Estimates, from a fitted model

Columns: ML-estimated band gap [eV]; ML-estimated Debye temperature [K]; ML-estimated heat of formation [eV/atom]; ML-estimated bulk modulus [GPa]; ML-estimated mean atomic volume [Å³]
Cd7ZnTe7.94Se0.06, 1.58, 166, -0.52, 42, 32.7
orthorhombic NdAl0.03Sc0.97O3 (space group No. 62), 5.64, 523, -3.9, 180, 12.82
Ni0.97Mg0.03SO4, 4.40, 545, -1.5, 80, 10.75
K3MoO4F, 4.66, 266, -2.4, 29, 18.22
N0.05Si0.95, 0.84, 574, -0.03, 90, 19.42
CsRbRe2S5, 1.33, 155, -0.9, 20, 27.8
LaRbSnSe4, 2.10, 158, -1.4, 20, 32.4
trigonal FeAg3C6N6 (space group No. 162), 4.09, 200, 0.36, 28, 16.70